According to ML-r2SCAN meta-GGA, LaAuSr4Ga in P4/mmm, #123 has a real relative permittivity (n² − k²) at 633 nm of -6.9.

According to ML-r2SCAN meta-GGA, TaIrSi in Pnma, #62 has a real relative permittivity (n² − k²) at 633 nm of 11.9.

At the ML-r2SCAN meta-GGA level, NiPtLiGe in Pmmm, #47 shows a real relative permittivity (n² − k²) at 633 nm of -3.7.

At the ML-r2SCAN+rVV10 level, MgMn4S6 in P-1, #2 shows a real relative permittivity (n² − k²) at 633 nm of 6.1.

At the ML-r2SCAN meta-GGA level, TiU2 in Fmmm, #69 shows a real relative permittivity (n² − k²) at 633 nm of -8.8.

According to ML-r2SCAN meta-GGA, Ca3NiSi6 in R-3m, #166 has a real relative permittivity (n² − k²) at 633 nm of 7.7.

According to ML-r2SCAN meta-GGA, CaRu4Pb2 in Cmmm, #65 has a real relative permittivity (n² − k²) at 633 nm of 5.3.

According to ML-r2SCAN+rVV10, Na3Te2 in P4mm, #99 has a real relative permittivity (n² − k²) at 633 nm of 2.3.

At the ML-r2SCAN meta-GGA level, Ta2VPd2AuAl2 in P-4m2, #115 shows a real relative permittivity (n² − k²) at 633 nm of 4.9.

According to ML-r2SCAN meta-GGA, Ni4Zn3Ga in I4/mmm, #139 has a real relative permittivity (n² − k²) at 633 nm of -6.9.

At the ML-r2SCAN meta-GGA level, PMg3Pd8 in R3m, #160 shows a real relative permittivity (n² − k²) at 633 nm of -7.3.

According to ML-r2SCAN meta-GGA, Al2GaAg3Au2 in P-4 has a real relative permittivity (n² − k²) at 633 nm of -14.7.

According to ML-r2SCAN+rVV10, SrAl2Bi2 in P21/m, #11 has a real relative permittivity (n² − k²) at 633 nm of 12.6.

At the ML-r2SCAN meta-GGA level, Rh2TiPt in I4/mmm, #139 shows a real relative permittivity (n² − k²) at 633 nm of 7.6.

According to ML-r2SCAN+rVV10, La6GeAs3Sb2 in C2/m has a real relative permittivity (n² − k²) at 633 nm of 5.6.

According to ML-r2SCAN meta-GGA, PtCuAg2 in Pmma has a real relative permittivity (n² − k²) at 633 nm of -9.3.

According to ML-r2SCAN meta-GGA, Sc4PdCu3 in Pm, #6 has a real relative permittivity (n² − k²) at 633 nm of -4.9.

At the ML-r2SCAN meta-GGA level, La3BSi2 in Pnma, #62 shows a real relative permittivity (n² − k²) at 633 nm of 5.4.

At the ML-r2SCAN meta-GGA level, La16Cd8Ir3Pd21 in Pmc21, #26 shows a real relative permittivity (n² − k²) at 633 nm of 0.1.

According to ML-r2SCAN meta-GGA, Sr6LaMgAu3 in P4/mmm has a real relative permittivity (n² − k²) at 633 nm of -7.2.

According to ML-r2SCAN meta-GGA, SrY3Ge4 in Pmmn has a real relative permittivity (n² − k²) at 633 nm of 7.8.

At the ML-r2SCAN+rVV10 level, Y4GaAuTe2 in P2/m, #10 shows a real relative permittivity (n² − k²) at 633 nm of 2.3.

At the ML-r2SCAN meta-GGA level, SrNb6Ni2Ir3 in P2/m, #10 shows a real relative permittivity (n² − k²) at 633 nm of -0.4.

At the ML-r2SCAN meta-GGA level, EuMg2Bi2 in I4/mmm, #139 shows a real relative permittivity (n² − k²) at 633 nm of 16.0.

According to ML-r2SCAN meta-GGA, AuCu2Ga in P63/mmc, #194 has a real relative permittivity (n² − k²) at 633 nm of -9.8.

According to ML-r2SCAN+rVV10, La4As2S2Se in C2/m, #12 has a real relative permittivity (n² − k²) at 633 nm of 8.7.

According to ML-r2SCAN meta-GGA, Li2AlB2 in Cmmm, #65 has a real relative permittivity (n² − k²) at 633 nm of -0.9.

At the ML-r2SCAN meta-GGA level, Ba3Ag2Zn2Si4 in Immm shows a real relative permittivity (n² − k²) at 633 nm of 4.4.

According to ML-r2SCAN meta-GGA, VFe3Co in P21/m, #11 has a real relative permittivity (n² − k²) at 633 nm of 2.3.

At the ML-r2SCAN meta-GGA level, La8InAu2 in C2/m, #12 shows a real relative permittivity (n² − k²) at 633 nm of -11.5.

According to ML-r2SCAN meta-GGA, Ba3Y in P4/mmm, #123 has a real relative permittivity (n² − k²) at 633 nm of -5.0.

According to ML-r2SCAN meta-GGA, MgRh6 in R-3m, #166 has a real relative permittivity (n² − k²) at 633 nm of -26.9.